Estimated by a model fitted to DFT

surrogate HSE06 predicts that a complex of Ti replacing a W atom and an extra, interstitial Fe atom in 2H-WSe2 (P63/mmc) has an association energy for Ti_W(-1) + Fe_i(+1) → Ti_W–Fe_i(0) of 1.56 eV.
estimated HSE06 gives lithium replacing a hafnium atom paired with magnesium on the hafnium site in monoclinic HfO2 a neutral complex dissociation energy of 1.12 eV.